Values estimated by a neural network.

| crystal | space group | case | theory | remark | result |
|---|---|---|---|---|---|
| SbSnF6 | P-1 | - | ML-r²SCAN+rVV10 | - | hole mass 2.08 m_e |
| MgO | Fm-3m | Co on Mg's site | ML-DFT-HSE06 | further charges may be stable | transition level above valence band (0/-1) 5.14 eV |